Estimates for ideal, clean interfaces

## Tl(0001)/V3B4(001) junction
ML-estimated r²SCAN+rVV10 results
work of separation: 2.29 J/m²

## TiRu(111)/CaUO4(01-12) junction
ML-estimated r²SCAN+rVV10 results
remark: this method failed a lab check: work of separation
work of separation: 2.52 J/m²

## Li(110)/quartz-structured GeO2(0001) interface
ML-estimated r²SCAN+rVV10 results
remark: this method failed a lab check: a work of adhesion's change between two substrates
work of separation: 2.35 J/m²

## Pnma Nb2C(100) on P63/mmc Co(10-11)
ML-estimated r²SCAN+rVV10 results
work of separation: 3.33 J/m²

## Re(0001)/Ru-terminated RuSi(111) interface
ML-estimated r²SCAN+rVV10 results
remark: this method has passed no lab check, and failed one on pairs that react
work of separation: 4.22 J/m²

## VRh3(110)/cubic La(110) junction
ML-estimated r²SCAN+rVV10 results
work of separation: 4.44 J/m²

## WC(10-11)/LaCuO2(01-12) junction
ML-estimated r²SCAN+rVV10 results
remark: this method failed a lab check: work of separation
work of separation: 2.04 J/m²

## cubic CdSe(110)/LiI(110) junction
ML-estimated r²SCAN+rVV10 results
work of separation: 0.59 J/m²